crystal, space group, system, theory, remark, result
Sc₆PtP₂S₃, C2/m, -, ML-r2SCAN meta-GGA, "probably metallic, and in good metals electrons carry most of the heat", minimum lattice thermal conductivity 1.04 W/(m·K)
MgIn4P4S, P-1, "Tb on the In site, at the allowed chemical potentials that minimize its formation energy", ML-r²SCAN+rVV10 with HSE06 band edges, further charges may be stable, formation energy in the 0 charge state with the Fermi level at the valence band maximum 1.48 eV